Values estimated by a neural network (not calculations).

ML-r2SCAN meta-GGA predicts that K10Cd2Hg3O10 (space group No. 187) has a widest phonon gap of 107 cm-1.